ML estimates for possibly hypothetical materials:

- Ba3GeS4 (space group I-42m), neutral S vacancy, S-rich: ML-r²SCAN+rVV10 formation energy E_f 3.58 eV
- In2SrO4 (space group No. 4), neutral vacancy on the oxygen sublattice (V_O), O-rich growth conditions: ML-r²SCANh formation energy E_f 3.44 eV
- Pb2Sb2O7 (space group No. 109), neutral vacancy on the oxygen sublattice (V_O), O-rich growth conditions: ML-r²SCAN formation energy E_f 2.61 eV
- VSi2 (space group No. 62), neutral vacancy on the vanadium sublattice (v_V), V-rich growth conditions: ML-r²SCAN formation energy E_f 3.12 eV
- Pd2Mg5 (space group No. 194), neutral vacancy on the magnesium sublattice (V_Mg), Mg-rich growth conditions: ML-r²SCAN formation energy E_f 1.30 eV
- Ag2Zn(SiO3)2 (space group R-3), neutral O vacancy, O-rich: ML-HSE06 formation energy E_f 4.33 eV
- Os2TlSe3 (space group No. 164), neutral vacancy on the selenium sublattice (V_Se), Se-rich growth conditions: ML-r²SCAN+rVV10 formation energy E_f 2.92 eV
- PdZrHf (space group No. 107), neutral vacancy on the zirconium sublattice (V_Zr), Zr-rich growth conditions: ML-r²SCAN formation energy E_f 2.96 eV
- Nb2ZrO7 (space group No. 205), neutral vacancy on the niobium sublattice (V_Nb), Nb-rich growth conditions: ML-r²SCAN formation energy E_f 13.77 eV
- Ta2VPt (space group P42/mmc), neutral V vacancy, V-rich: ML-r²SCAN formation energy E_f 2.70 eV
- ZrAl4C4 (space group P-3m1), neutral Al vacancy, Al-rich: ML-r²SCAN formation energy E_f 3.93 eV
- In3GaP4 (space group P-43m), neutral In vacancy, In-rich: ML-r²SCAN formation energy E_f 4.51 eV
- Al7Sr (space group No. 225), neutral vacancy on the aluminum sublattice (V_Al), Al-rich growth conditions: ML-r²SCAN formation energy E_f 0.25 eV
- Hf3TaZr4 (space group Cmmm), neutral Hf vacancy, Hf-rich: ML-r²SCAN formation energy E_f 2.35 eV
- Zr2N (space group No. 123), neutral vacancy on the nitrogen sublattice (V_N), N-rich growth conditions: ML-r²SCAN formation energy E_f 3.93 eV
- ZrYKO4 (space group No. 57), neutral vacancy on the oxygen sublattice (V_O), O-rich growth conditions: ML-r²SCAN formation energy E_f 6.74 eV